Output of a DFT surrogate for real and hypothetical materials (not first-principles results)

tetragonal BaCaPtY$_2$ (space group P4/mmm, #123) by ML-r²SCAN => optical absorption per unit volume of a small spherical particle in water between 400 and 700 nm 29.3 μm²/μm³
Mg4W (space group I4/mmm) by ML-r²SCAN => optical absorption per unit volume of a small spherical particle in water between 400 and 700 nm 9.7 μm²/μm³
orthorhombic Mg$_2$Ti$_2$Tm$_3$ (space group Cmmm, #65) by ML-r²SCAN => optical absorption per unit volume of a small spherical particle in water between 400 and 700 nm 16.9 μm²/μm³
Sr15Ga3As2Au5 (space group P21/m) by ML-r²SCAN => optical absorption per unit volume of a small spherical particle in water between 400 and 700 nm 28.9 μm²/μm³
hexagonal Au$_3$Cu$_3$Ni$_8$Te$_4$ (space group P$\bar{6}$2m, #189) by ML-r²SCAN => optical absorption per unit volume of a small spherical particle in water between 400 and 700 nm 18.8 μm²/μm³
Y10Sn3Bi2Pd12Au13 (space group I4/mmm) by ML-r²SCAN => optical absorption per unit volume of a small spherical particle in water between 400 and 700 nm 20.4 μm²/μm³
orthorhombic Ca$_3$Ni$_2$Sb$_3$ (space group Cmcm, #63) by ML-r²SCAN => optical absorption per unit volume of a small spherical particle in water between 400 and 700 nm 16.5 μm²/μm³
orthorhombic BaLaPt$_{20}$Sr$_2$ (space group Pmmm, #47) by ML-r²SCAN => optical absorption per unit volume of a small spherical particle in water between 400 and 700 nm 15.1 μm²/μm³
tetragonal Ir$_4$TiY$_2$Yb$_3$ (space group P$\bar{4}$m2, #115) by ML-r²SCAN => optical absorption per unit volume of a small spherical particle in water between 400 and 700 nm 14.0 μm²/μm³
V8GeSi9As6 (space group Pmmm) by ML-r²SCAN => optical absorption per unit volume of a small spherical particle in water between 400 and 700 nm 7.67 μm²/μm³
tetragonal Ca$_2$Cu$_4$Si$_3$Zn (space group P$\bar{4}$m2, #115) by ML-r²SCAN => optical absorption per unit volume of a small spherical particle in water between 400 and 700 nm 27.8 μm²/μm³
MnFeGa2 (space group Pmmm) by ML-r²SCAN => optical absorption per unit volume of a small spherical particle in water between 400 and 700 nm 12.6 μm²/μm³
rhombohedral Ga$_2$Ir$_7$Y$_3$ (space group R$\bar{3}$m, #166) by ML-r²SCAN => optical absorption per unit volume of a small spherical particle in water between 400 and 700 nm 13.1 μm²/μm³
cubic AsS$_3$Sc$_4$ (space group Pm$\bar{3}$m, #221) by ML-r²SCAN => optical absorption per unit volume of a small spherical particle in water between 400 and 700 nm 23.7 μm²/μm³
Sc2Ru3Si (space group R-3m) by ML-r²SCAN => optical absorption per unit volume of a small spherical particle in water between 400 and 700 nm 13.8 μm²/μm³
cubic CaFeLaPd (space group F$\bar{4}$3m, #216) by ML-r²SCAN => optical absorption per unit volume of a small spherical particle in water between 400 and 700 nm 21.4 μm²/μm³
Tc15Ni10Ge6Mo6Pt6 (space group P-6m2) by ML-r²SCAN => optical absorption per unit volume of a small spherical particle in water between 400 and 700 nm 8.98 μm²/μm³
monoclinic BiCa$_4$Se$_2$Te (space group P2/m, #10) by ML-r2SCAN+rVV10 => optical absorption per unit volume of a small spherical particle in water between 400 and 700 nm 7.92 μm²/μm³
tetragonal CaGe$_2$PdS (space group I$\bar{4}$m2, #119) by ML-r²SCAN => optical absorption per unit volume of a small spherical particle in water between 400 and 700 nm 16.7 μm²/μm³
monoclinic Cr$_2$GeZn (space group P2$_1$/m, #11) by ML-r²SCAN => optical absorption per unit volume of a small spherical particle in water between 400 and 700 nm 10.4 μm²/μm³
SbPd3 (space group Pm-3m) by ML-r²SCAN => optical absorption per unit volume of a small spherical particle in water between 400 and 700 nm 14.6 μm²/μm³
tetragonal NNiScZn (space group P4/nmm, #129) by ML-r²SCAN => optical absorption per unit volume of a small spherical particle in water between 400 and 700 nm 19.7 μm²/μm³
Li6Ga8Si (space group R-3) by ML-r²SCAN => optical absorption per unit volume of a small spherical particle in water between 400 and 700 nm 9.7 μm²/μm³
orthorhombic PtZn$_6$ (space group C222, #21) by ML-r²SCAN => optical absorption per unit volume of a small spherical particle in water between 400 and 700 nm 10.6 μm²/μm³